README: all listed values are machine-learned estimates of what the stated method would give and should not be cited as calculations or measurements. Some random noise has been added.

In estimated r²SCAN, the interfacial dopant segregation energy associated with the In_Si substitutional defect sitting between the ErBi film and the Si(111) surface (remark: an idealized interface) is -1.3 eV.
For the binding energy of the complex (neutral pair from neutral constituents, positive = bound) for a palladium–copper defect pair (Pd(Ge)–Cu(i)) in zincblende SiGe (F-43m, #216, atomically ordered alloy), the estimated HSE06 value is 1.7 eV.
Estimated HSE06 pair binding energy for neutral pair from neutral constituents (positive if bound) for a defect pair of a S interstitial and Sn on the B site (Sᵢ–Sn_B) in hexagonal BN: 3.7 eV.
Turning to interstitial Ag next to interstitial Au in diamond-cubic Ge (Fd-3m), the estimated HSE06 E_bind (neutral pair from neutral constituents, energy released on pairing) amounts to 1.2 eV.
Estimated r²SCAN+rVV10 puts the impurity-modified work of separation for the Ag(111)/WB(112) interface with an amount of zirconium equivalent to 3/4 ML (remark: this method has passed no lab check, and failed one on pairs that react) at about 3.0 J/m^2.
For reference, the estimated r²SCAN dopant segregation energy (best interface site relative to the semiconductor interior, negative if the interface is preferred) for one carbon atom in place of a host Si atom at the interface between YSi and SiGe(110) (remark: an idealized interface) is about 0.0 eV.
The short answer is that the estimated r²SCAN interfacial segregation energy (energy at the preferred interface site, taking the semiconductor interior as zero) for an interstitial carbon atom at the plane of contact between NiSi and Ge(100) (remark: an idealized interface) is -1.8 eV.
We consider a complex of interstitial hafnium and cobalt replacing zirconium (Hf_{i}–Co_{Zr}) in HfO4Zr (Pc, monoclinic, ordered alloy), for which the estimated HSE06 E_bind for neutral pair from neutral constituents (positive if bound) is 8.9 eV.
Here the interfacial work of separation for an overlayer of Mo(110) on CaF₂(111) with nitrogen at an areal density of 7.9 nm^-2 at the buried interface (remark: this method failed a lab check: a work of adhesion's change between two substrates) is given by estimated r²SCAN+rVV10 as 0.46 J/m^2.
The estimated r²SCAN+rVV10 number for the interfacial work of separation (both surfaces relaxed, impurity retained by the one that binds it more strongly) of the TiN(001)/MoSi₂(001) interface after the addition of aluminum at 14.7 atoms per nm² (remark: this method has passed no lab check, and failed one on pairs that react) is 1.29 J/m^2.
Q: What is the estimated r²SCAN+rVV10 relaxed work of adhesion for SnO(001) coated with Na(110), with aluminum at an areal density of 3.5 nm^-2 at the boundary (remark: this method failed a lab check: a work of adhesion's change between two substrates)? A: 0.42 J/m^2.
Q: What is the estimated HSE06 binding energy E_b (isolated defects minus complex) for neutral defects for Ta on Al's site next to interstitial Cl in α-Al2O3 (R-3c)? A: 7.49 eV.
The short answer is that the estimated HSE06 binding energy of the complex (energy cost of separating the pair) for neutral pair from neutral constituents for a defect pair of silver replacing yttrium and a gold interstitial defect (Ag_Y–Auᵢ) in cubic Y₂O₃ is 3.8 eV.
Note on O-site As neighboring a Co interstitial defect in cubic scandium(III) oxide (Ia-3): pairing energy for neutral defects (positive means attraction) with estimated HSE06 is 3.7 eV.
The predicted E_b (positive = bound) for neutral defects for an interstitial chromium atom complexed with a barium substitutional in Ge, using estimated HSE06, is 2.2 eV.
System: a Hf(i)-N(i) pair in diamond cubic Si; functional: estimated HSE06; association energy (positive = bound) for neutral defects: 3.0 eV.
For the impurity-modified work of separation for the Ag(111)/Ti-terminated Ti₂AlC(0001) stack with an amount of sulfur equivalent to 1/4 ML between the layers (remark: not checked against measurements), the estimated r²SCAN value is 1.8 J/m^2.
The table lists the estimated HSE06 pair binding energy for neutral defects (isolated defects minus complex) for carbon on the selenium site paired with tantalum on the tungsten site in 2H-WSe2 as about 0.4 eV.
